MgSe/Ge on GaSb(110) by ML-HSE06 + SOC (remark: this method failed a lab check) → VBO (MgSe − Ge) -2.30 eV